Predictions of a model fitted to DFT for materials that may not exist (not calculations)

We ran ML-r2SCAN+rVV10 with HSE06 band edges on a Pt3Te4(0001)/KH(100) stack (remark: this method failed a lab check) and found that its n-SBH is 3.82 eV.
When monolayer SnO on TiSe2 is calculated with ML-r2SCAN+rVV10, the unrelaxed work of adhesion is 0.24 J/m^2.
When the (11-1) CaNbF6 surface (C2/m, #12) (from the bulk band edges) is calculated with ML-r2SCAN meta-GGA, the ionization potential (IP) is 4.61 eV.
When Ba3Sc on amorphous ZrO2 is calculated with ML-r2SCAN meta-GGA (remark: a learned potential made the glass), the unrelaxed W_sep is 3.32 J/m^2.
When a RuAl(110)/YAlO3(010) stack is calculated with ML-r2SCAN+rVV10 with HSE06 band edges, the n-SBH is 3.89 eV.
When the Sc_Mn–Mn_Sc double antisite in Ca2MnScO5 (Ima2, #46) (charge: 0) is calculated with ML-r2SCAN+U, the swap energy ΔE_swap for two nearby atoms is 0.67 eV.
We ran ML-r2SCAN meta-GGA on Ba and Mo on each other's sites in Ba3Mo2O9 (Pnma) (charge: 0) and found that its swap energy ΔE_swap for two nearby atoms is 6.22 eV.
We ran ML-r2SCAN+U on V3O5F3 (Cc, #9) and found that its effective mass of a hole (m*h) is 7.3 m_e.
We ran ML-HSE06 + SOC on the ZnSe/SiGe (Ge fraction 0.96875) heterojunction on a (001) In0.25Ga0.75As substrate (remark: this method failed a lab check) and found that its valence band discontinuity ΔEv (positive if higher in ZnSe) is -1.46 eV.
When melt-quenched amorphous Sb0.1Se0.74S0.16 is calculated with ML-r2SCAN+rVV10 (remark: a learned potential made the glass), the per-atom formation energy is 0.05 eV/atom.
We ran ML-r2SCAN with HSE06 band edges on PtAl2 on GaAs(001) (remark: this method failed a lab check) and found that its n-SBH is 0.72 eV.
When ErAs(100) covered by LaSe(100) is calculated with ML-r2SCAN+rVV10 (remark: this method failed a lab check), the work of separation is 1.10 J/m^2.
We ran ML-HSE06 hybrid DFT on La2MgTiO6 (R-3) and found that its ε(0) is 39.0.
When AlGaGe2S6 (C2/m) is calculated with ML-optB86b-vdW, the predicted band gap is 1.27 eV.
When NaSr3BiRuO8 (R3, #146) is calculated with ML-r2SCAN meta-GGA, the electron effective mass is 4.8 m_e.
We ran ML-HSE06 hybrid DFT on the (011) C4H8Na2Tl4NiO10 surface (P2_1/c, #14) (from the bulk band edges) and found that its ionization potential (IP) is 5.59 eV.